Surrogate-model predictions

ML-r²SCAN+rVV10 gives a Rb2HgO2(110) [I4/mmm]/Si(110) [Fd-3m] junction a work of separation of 1.8 J/m².
ML-r²SCAN+rVV10 predicts that P21/m Pt6Si5(001) on P6/mmm MgB2(10-10) has a work of separation of 3.5 J/m².
ML-r²SCAN+rVV10 predicts that a PdCu3(110) [Pm-3m]/HgPo(110) [Fm-3m] junction has a work of separation of 2.3 J/m².
ML-r²SCAN+rVV10 predicts that R-3c NdAlO3(10-11) on R-3c Al2O3(01-12) has a work of separation of 1.8 J/m².
ML-r²SCAN+rVV10 gives a HfN(100) [Fm-3m]/YNi2(100) [Fd-3m] junction a work of separation of 2.6 J/m².
ML-r²SCAN+rVV10 predicts that P63/mmc Ti3Al(0001) on P41212 SiO2(001) (remark: this method failed a lab check: work of separation) has a work of separation of 2.7 J/m².
ML-r²SCAN+rVV10 gives an YGa2(11-20) [P6/mmm]/Cr(110) [Im-3m] junction a work of separation of 3 J/m².
ML-r²SCAN+rVV10 predicts that a MoO2(100) [P42/mnm]/TbMg(110) [Pm-3m] junction has a work of separation of 3.5 J/m².
ML-r²SCAN+rVV10 gives an Al(110) [Fm-3m]/Ni3N(0001) [P6322] junction a work of separation of 3.8 J/m².
ML-r²SCAN+rVV10 gives P4/nmm HfSiS(001) on Pnma SrZrO3(010) (remark: this method failed a lab check: work of separation) a work of separation of 0.8 J/m².
ML-r²SCAN+rVV10 gives a WSe2(0001) [P63/mmc]/NiTiO3(0001) [R-3] junction a work of separation of 0.6 J/m².
ML-r²SCAN+rVV10 predicts that a ZrMo2O8(20-1) [C2/c]/GaSe(0001) [P-6m2] junction has a work of separation of 0.3 J/m².
ML-r²SCAN+rVV10 predicts that Pm-3m YPt3(100) on I41md NbP(101) has a work of separation of 4.1 J/m².
ML-r²SCAN+rVV10 predicts that a LuNiSb(100) [F-43m]/BaHCl(001) [P4/nmm] junction has a work of separation of 1 J/m².
ML-r²SCAN+rVV10 predicts that a film of Pt(111) on matlockite-type BiOCl(001) (remark: this method failed a lab check: a work of adhesion's change between two substrates) has a work of separation of 0.5 J/m².
ML-r²SCAN+rVV10 gives an YInO3(10-10) [P63cm]/KGa3(112) [I-4m2] junction a work of separation of 1 J/m².